Machine-learning estimates, not calculations

{"compound": "monoclinic ZrO2", "space_group": "P21/c", "system": "Mg on Zr's site next to interstitial N", "method": "ML-estimated hybrid DFT (HSE06)", "pair binding energy (E_F = E_v + E_g/2, positive means attraction) [eV]": 1.18}
{"compound": "α-Al2O3", "space_group": "R-3c", "system": "Te–F complex (Te_O–F_i)", "method": "estimated hybrid DFT (HSE06)", "remark": "shallow levels aren't counted", "ε(-1/0) − E_v [eV]": 2.83}
{"compound": "alpha-quartz SiO2", "space_group": "P3221", "system": "As on Si's site next to interstitial K", "method": "ML-hybrid DFT (HSE06)", "pair binding energy (As_Si^{-1} + K_i^{-1} ⇌ (As_Si–K_i)^{-2}, positive means attraction) [eV]": 0.68}
{"compound": "SiC", "space_group": "F-43m", "system": "Lu migration by the vacancy mechanism, 3C, on C's site, paired with a vacancy of C, charge -1", "method": "estimated DFT (r2SCAN)", "migration barrier [eV]": 5.31}
{"compound": "HfO2", "space_group": "Pca21", "system": "Al–Sn complex (Al_Hf–Sn_Hf)", "method": "ML-hybrid DFT (HSE06)", "remark": "shallow levels aren't counted", "ε(-3/-1) − E_v [eV]": 4.68}
{"compound": "β-Ga2O3", "system": "Pd diffusing interstitially, q = +1", "method": "estimated DFT (r2SCAN)", "migration barrier [eV]": 0.24}
{"compound": "wurtzite GaN", "system": "F–Ga complex (F_i–Ga_i)", "method": "ML-hybrid DFT (HSE06)", "pair binding energy (F_i^{-1} + Ga_i^{+3} ⇌ (F_i–Ga_i)^{+2}, positive means attraction) [eV]": 2.25}